# Surrogate-model predictions for possibly hypothetical materials (not simulated directly)

With ML-r2SCAN meta-GGA, we obtain for AcPO4 [P21/c, monoclinic] an electron density of states mass of 0.5 m_e.